Estimates, from a fitted model

ML-estimated linear thermal expansion coefficient [10⁻⁶/K]
CaGa2Se4O12 | 17.1
Ir0.04Pt0.96 | 8.7
PrZr2Se | 10.4
Ge3Cl4 | 30.6
Zr2SiSe | 9.6
Be13Mn | 11.2
ZnCoSiO4 | 9.5
TcGa3O8 | 9.7
Ru0.9Rh0.1 | 7.0
MnBiSe | 15.5
Nd1.8Pr0.2Si2O7 | 9.2
V0.9Mo0.1 | 8.7
Na0.99Fe0.32Ni0.68O2 | 12.5
Er0.95Y0.05 | 11.5
Ce0.86Ho0.14 | 7.3
Nd2SeF4 | 14.5
Fe2N0.636C0.153B0.051 | 15.2
La2P2O7 | 9.3
Na0.99Fe0.4Ni0.6O2 | 11.4
Ca2DyNbO6 | 9.6
Hf0.5V0.5 | 7.6
Cd0.1TePb0.9 | 20.6
Co3Se | 13.4
Fe0.55Al1.45 | 12.9
Ca2CuN2 | 15.4
Zn2Os3O8 | 5.7
Ti0.73Nb0.27 | 9.3
Hf6P2B | 8.3
C0.5B0.5 | 5.0
Zr3AgF13 | 11.5
Cs0.3Tl0.7Br | 36.7
GdAl0.6Ga0.4Ge | 14.4